At the ML-r2SCAN meta-GGA level, a-Sc₂O₃-HfO₂-SrO (30.7 mol% Sc₂O₃ and 30.1 mol% SrO, balance HfO₂) (remark: a learned potential made the glass) shows a static dielectric constant of 17.6.
According to ML-r2SCAN meta-GGA, amorphous Si80Ga20 oxide (remark: a learned potential made the glass) has a static dielectric constant of 4.58.
At the ML-r2SCAN meta-GGA level, non-crystalline Ti₀.₅₉Ge₀.₂₂Ta₀.₁₉O₂.₁ (remark: a learned potential made the glass) shows a static dielectric constant of 19.2.
According to ML-r2SCAN meta-GGA, non-crystalline Zr₀.₄₇Se₀.₂₈Te₀.₁₈Sb₀.₀₇ (remark: a learned potential made the glass) has a static dielectric constant of 20.8.
At the ML-r2SCAN meta-GGA level, non-crystalline LaAlOx (La:Al = 96:4) (remark: a learned potential made the glass) shows a static dielectric constant of 26.3.
According to ML-r2SCAN meta-GGA, amorphous S89Lu11 oxynitride with 74% N (remark: a learned potential made the glass) has a static dielectric constant of 8.7.
According to ML-r2SCAN meta-GGA, non-crystalline Ge₀.₄₂Se₀.₃₂Te₀.₂₆ (remark: a learned potential made the glass) has a static dielectric constant of 20.0.
According to ML-r2SCAN meta-GGA, amorphous Ni50Al28La22 oxide (remark: a learned potential made the glass) has a static dielectric constant of 14.6.
At the ML-r2SCAN meta-GGA level, non-crystalline Ta₀.₃₆Ge₀.₂₈La₀.₂Si₀.₁₆O₂.₀₈ (remark: a learned potential made the glass) shows a static dielectric constant of 13.0.
According to ML-r2SCAN meta-GGA, non-crystalline Ti₀.₈Bi₀.₁₄La₀.₀₆Ox (remark: a learned potential made the glass) has a static dielectric constant of 32.5.
According to ML-r2SCAN meta-GGA, non-crystalline N₀.₄₆Ni₀.₄₄H₀.₁ (2.571 g/cc) (remark: a learned potential made the glass) has a static dielectric constant of 15.0.
At the ML-r2SCAN meta-GGA level, non-crystalline Ga₀.₅₂Al₀.₂₂Ge₀.₁₉In₀.₀₇O₁.₅₉ (remark: a learned potential made the glass) shows a static dielectric constant of 10.4.
At the ML-r2SCAN meta-GGA level, non-crystalline In₀.₄₂Sn₀.₃₈Al₀.₂O₁.₆₉ (remark: a learned potential made the glass) shows a static dielectric constant of 14.3.
According to ML-r2SCAN meta-GGA, amorphous Si67Ca17Al16 oxynitride with 40% N (remark: a learned potential made the glass) has a static dielectric constant of 8.2.
According to ML-r2SCAN meta-GGA, silicon magnesium oxynitride glass (Mg/(Si+Mg) = 0.24, N/(N+O) = 0.45) (remark: a learned potential made the glass) has a static dielectric constant of 7.6.
At the ML-r2SCAN meta-GGA level, non-crystalline Se₀.₄₆Si₀.₃₂Te₀.₂₂ (remark: a learned potential made the glass) shows a static dielectric constant of 7.00.